Surrogate-model predictions (not calculations).

compound	space group	system	method	remark	result
melt-quenched amorphous SiO2-TiO2 (molar ratio 97:3)	-	-	ML-r2SCAN+rVV10	a learned potential made the glass	material density 2.23 g cm⁻³
interface of β-(InxGa1−x)2O3 (x = 0.125) with β-AlInxGa1−xO3 (x = 0.5) (substrate: β-Al0.75In0.5Ga0.75O3(010))	-	-	an ML model of a dielectric-dependent hybrid + SOC	this method failed a lab check	band offset CBM(β-AlIn0.5Ga0.5O3) − CBM(β-In0.25Ga1.75O3) 0.30 eV
HfMn2Sr3O9	P-3m1, No. 164	-	ML-r2SCAN+U	-	effective mass of electrons 0.77 mₑ
ZrVO4	P-6	at 300 K	ML-r2SCAN+U	-	k_L (no isotope scattering) 6.7 W m⁻¹ K⁻¹
amorphous Ge1O1.71N0.19 on AlGaAs2	-	-	ML-r2SCAN with hybrid band edges	a learned potential made the glass; this method failed a lab check	band offset CBM(Ge1O1.71N0.19) − CBM(AlGaAs2) -0.02 eV
Y2MnBBi	Cmce, No. 64	-	ML-r2SCAN+rVV10	-	estimated E_g 0.00 eV
Nb2Sr3As4	Pnma, No. 62	-	ML-r²SCAN	-	ħω_p 1.07 eV
melt-quenched amorphous Si0.91Mg0.09O1.12N0.53	-	-	ML-r²SCAN	a learned potential made the glass	estimated bandgap energy with band tails included 3.66 eV
melt-quenched amorphous Y2O3–TiO2–SiO2–Sc2O3 (42.9 mol% Y2O3, 27.1 mol% TiO2, 22.6 mol% SiO2, 7.5 mol% Sc2O3)	-	-	ML-r2SCAN+rVV10	a learned potential made the glass	formation energy per atom -3.66 eV atom⁻¹
Zn3Al7Sc15Sb6	P-4m2, No. 115	-	ML-r2SCAN+rVV10	-	estimated E_g 0.00 eV
amorphous Fe46B35Co19	-	-	ML-r²SCAN	a learned potential made the glass	formation energy per atom -0.04 eV atom⁻¹
CaSr2BaTe4	P2/m, No. 10	-	ML-r2SCAN+rVV10	-	modulus of rigidity (G) 22.1 GPa
InAs0.9375Sb0.0625/In0.4375Ga0.5625As on GaSb(001)	-	-	ML-HSE06 + SOC	this method failed a lab check	band offset VBM(InAs0.9375Sb0.0625) − VBM(In0.4375Ga0.5625As) -0.12 eV
CuY2RbS4	Cmcm, No. 63	antisite Cu on the S sublattice (Cu_{S})	ML-HSE	further charges may be stable	(+/0) thermodynamic transition level above the valence band edge 1.57 eV
HfN contact on CdSe(0001)	-	-	ML-r²SCAN	-	interfacial energy 0.49 J/m2
NiZr5(001) slab	Cm, No. 8	-	ML-r²SCAN	-	WF 3.58 eV